Machine-learning estimates (not calculations)

ML-r²SCAN predicts that InFeAs3W [P1] has a hyperbolic window width of 0.00 eV.
ML-r²SCAN gives Ca8Au3Ni2 [Cmmm] a hyperbolic window width of 0.00 eV.
ML-r²SCAN gives Sr2Au3AlSn4 [P-4m2] a hyperbolic window width of 0.00 eV.
ML-r²SCAN predicts that Cu3MgSb [P21/m] has a hyperbolic window width of 0.00 eV.